rhodium containing dissolved arsenic at 400 kelvin; ML-r²SCAN; free energy of segregation to grain boundaries: -0.91 eV
C-doped hcp-Co at 700 K; ML-r²SCAN; free energy of segregation to grain boundaries: -0.55 eV
ruthenium containing dissolved lithium at 550 kelvin; ML-r²SCAN; free energy of segregation to grain boundaries: -0.51 eV
H in Ag at 600 K; ML-r²SCAN; free energy of segregation to grain boundaries: 0.00 eV
copper containing dissolved hafnium at 700 kelvin; ML-r²SCAN; free energy of segregation to grain boundaries: -0.84 eV
Sr in Pd at 850 K; ML-r²SCAN; free energy of segregation to grain boundaries: -1.00 eV
copper containing dissolved scandium at 750 kelvin; ML-r²SCAN; free energy of segregation to grain boundaries: -0.79 eV
ruthenium containing dissolved mercury at 800 kelvin; ML-r²SCAN; free energy of segregation to grain boundaries: -0.88 eV